Output of a DFT surrogate:

Compound & Space group & Functional & Result \\
\hline
HgBe2SeS2 & Cmc21 & ML-r2SCAN+rVV10 and r2SCAN & largest thickness coupling k2 0.47 % \\
yttrium iron telluride Y$_{6}$FeTe$_{2}$ & P$\bar{6}$2m & ML-DFT-r2SCAN & reflectance (633 nm) 48.5 % \\
Pb(OH)Cl & C2/m & ML-r2SCAN+rVV10 shifted to the HSE06 gap & estimated onset above band gap 0.252 eV \\
Ta2ZrMn3 & P4/mmm & ML-DFT-r2SCAN & interband ε2 (0.75 eV) 15.3 \\
Cu$_{2}$BeGeO$_{4}$ & I$\bar{4}$2m & ML-DFT-r2SCAN & electron polaron binding 64 meV \\
CoAuAl2 & P4/mmm & ML-DFT-r2SCAN & formation energy with spin-orbit coupling -0.42 eV/atom \\
zinc tin telluride Zn$_{2}$SnTe$_{4}$ & P$\bar{4}$2m & ML-r2SCAN+rVV10 & vibrational free energy (600 K) -221 meV/atom \\
Rb$_{2}$NbI$_{4}$Cl$_{2}$ & C2/m & ML-r2SCAN+rVV10 shifted to the HSE06 gap & birefringence at long wavelengths 0.135 \\